Surrogate-model predictions for possibly hypothetical materials.

HfSiO4 (100) contacted by As (0001) / ML-r²SCAN+rVV10 with HSE06 band edges (remark: this method failed a lab check) / Schottky barrier Φn: 2.69 eV
Ba2PCl (10-14) contacted by Ta2Se3 (10-1) / ML-r²SCAN+rVV10 with HSE06 band edges (remark: this method failed a lab check) / Schottky barrier Φn: 1.22 eV